Surrogate-model predictions

Calculations on the O-terminated diamond (111)–Sr interface with ML-r2SCAN with HSE06 band edges (remark: this method failed a lab check) yield a Schottky barrier to the conduction band of 4.20 eV.
With ML-HSE06, we obtain for the (010) surface plane of CaLaMgO₆Ta (Pc) (from the bulk band edges) an ionisation energy of 7.65 eV.
With ML-r2SCAN, we obtain for non-crystalline WNiBP (atomic ratio W:Ni:B:P = 34:29:14:23) (remark: a learned potential made the glass) a density of 11.69 g cm⁻³.
Calculations on a dilute Si solute in Pt (Fm-3m) with ML-r2SCAN yield a heat of solution with respect to the pure elemental solute of -1.40 eV.
With ML-r2SCAN+U, we obtain for Sc4VCo7O24 (C2/m) a hole effective mass of 5.0 mₑ.
Calculations on Cs3CuO3 (P21/c) with ML-r2SCAN+U yield an electron band mass of 11.7 mₑ.
With ML-r2SCAN, we obtain for the (100) surface plane of La₄Po₅Sc (I4/m) a surface energy σ of 0.46 J/m^2.
With ML-r2SCAN and r2SCAN+rVV10, we obtain for NpS₆Sc₂Tl₂ (C2) an ion-clamped dielectric constant of 7.07.
Calculations on Ag₆Ba₄Pd₁₅Pt₃₀Sr₂ (I4/mmm) with ML-r2SCAN yield a formation enthalpy of -0.32 eV atom⁻¹.
Calculations on glassy Si₁₆.₉Al₁₅.₈Ti₃.₂O₆₄ with an ML model of a learned potential yield a density of 2.51 g cm⁻³.
With ML-r2SCAN+rVV10, we obtain for 1L-ZrNCl contacted by 1T-TaS₂ an unrelaxed work of separation W_sep of 0.24 J/m^2.
Calculations on CFO₃PbSn (P6̄c2) with ML-GW (G₀W₀@r2SCAN) yield a predicted E_gap of 4.51 eV.
With ML-HSE06 with spin-orbit coupling where it matters, averaged at 300 K, over all directions, we obtain for AgGaSSe (Pmc2₁) (carriers: both) an average effective mass of holes with the HSE06 hybrid functional of 0.68 mₑ.
With ML-HSE06, we obtain for Lu on O's site in Ba6Y2W3O18 (R-3m) (remark: further charges may be stable) a donor level (1+/0) above E_v of 3.64 eV.
Calculations on an Al dopant on a Sn site (Al_Sn) in P₄SnTeZn₂ (I4̄) with ML-DD-RSH-CAM (remark: further charges may be stable) yield an acceptor ionization energy (0/1-) of 0.01 eV.
With ML-r2SCAN+rVV10 with HSE06 band edges, we obtain for Tl (0001) on top of orthorhombic perovskite-type YAlO₃ (100) a Schottky barrier to the conduction band of 2.99 eV.
With ML-r2SCAN+rVV10, we obtain for Cl₅Na (Cm) a formation enthalpy of -0.76 eV atom⁻¹.
With ML-r2SCAN, we obtain for the (213̄0) surface plane of CuPd₃ (P6₃/mmc) a vacuum work function of 4.94 eV.
With ML-HSE06 + SOC, we obtain for the interface of InAsP (P fraction 0.8125) with AlSb on a (001) InP substrate (remark: this method failed a lab check) a ΔE_c (AlSb relative to InAs₀.₁₈₇₅P₀.₈₁₂₅) of 0.67 eV.
Calculations on the (102̄) surface plane of SeSnTe (P2₁/m) with ML-r2SCAN+rVV10 yield a surface energy σ of 0.26 J/m^2.
Calculations on K2SrGeBr6 (Fm-3m) with ML-HSE06 yield a predicted E_gap of 4.00 eV.
Calculations on Be₂InN₅Si₂ (Pc) with ML-r2SCAN yield a predicted E_gap of 3.94 eV.
With ML-r2SCAN+D3, we obtain for glassy GeSiPTe (atomic ratio Ge:Si:P:Te = 13:12:19:56) (remark: a learned potential made the glass) a predicted electronic band gap ignoring tail states of 1.04 eV.
With ML-HSE06, we obtain for F₂₀GeMgZn₈ (Cm) a predicted E_gap of 4.89 eV.
With ML-r2SCAN, we obtain for the InGaAs₂ (001)–Pt₅Ga₃ interface an interfacial energy γ of 0.64 J/m^2.
With ML-r2SCAN+rVV10, we obtain for Au (111) on top of wurtzite-type GaN (101̄0) (remark: this method failed a lab check) a separation work of 1.57 J/m^2.
With ML-r2SCAN+rVV10, we obtain for glassy Si₁₇.₅B₁₆.₁Al₂.₉O₆₃.₅ (remark: a learned potential made the glass) a formation energy relative to the pure elements of -2.80 eV atom⁻¹.
With ML-r2SCAN+U, we obtain for Mg₂O₃V (P1) (remark: without LO-TO splitting) a highest-frequency Γ mode without LO–TO splitting of 584 cm^-1.
Calculations on Zn8Ba3RhTe8S4 (P-1) with ML-r2SCAN+rVV10 yield a predicted E_gap of 0.60 eV.
With ML-r2SCAN+rVV10, we obtain for the (001) surface plane of C₁₄H₁₀N₄O₆ (P2₁/c) an ionisation energy of 6.12 eV.
With ML-r2SCAN+rVV10 with HSE06 band edges, we obtain for I4/mmm NbGa3(001) on C2/c BiVO4(010) (remark: this method failed a lab check) a Schottky barrier to the conduction band of 0.31 eV.
With ML-r2SCAN, we obtain for Ag₂Cl₃ (C2/c) (remark: without LO-TO splitting) a highest-frequency Γ mode without LO–TO splitting of 259 cm^-1.